Estimated by a model fitted to DFT

compound	functional	remark	work of separation [J/m²]
hexagonal BeO (10-10) on a trigonal CaMg2As2 (10-11) substrate	ML-estimated r2SCAN+rVV10	-	0.7
Pmc21 ScAlN2(010) [wurtzite (10-10)] on Fm-3m PbS(110)	ML-estimated r2SCAN+rVV10	-	1.34
cubic YZn (110) on a cubic InP (100) substrate	ML-estimated r2SCAN+rVV10	this method failed a lab check: work of separation	2.54
rhombohedral TeO3 (12-32) on a tetragonal La2O2Te (103) substrate	ML-estimated r2SCAN+rVV10	-	1.65